Compound  Space group  Theory  Result
tetragonal Al₂AuCCu  #123  ML-DFT (r2SCAN)  resistivity scaling figure of merit ρλ for the best axis 12.4 ×10⁻¹⁶ Ω m²
tetragonal Co₁₄Pd  #136  ML-DFT (r2SCAN)  Young's modulus 222 GPa